melt-quenched amorphous Se58As34Si8 by an ML model of a learned potential -> density 3.94 g/cm³
amorphous Hf0.6Ge0.4O2 on monolayer MoS2 by ML-r²SCAN with hybrid band edges (remark: a learned potential made the glass; this method failed a lab check) -> electron barrier 1.69 eV